Estimated by a model fitted to DFT

Crystal, Theory, Remark, Work of separation [J/m²]
Ti2N (111) [P4_2/mnm] deposited on BaSe (100) [Fm-3m], ML-estimated r2SCAN+rVV10, this method failed a lab check: work of separation, 1.17
Sr(111) on KTaO3(110) (cubic perovskite structure), ML-estimated r2SCAN+rVV10, this method failed a lab check: a work of adhesion's change between two substrates, 1.15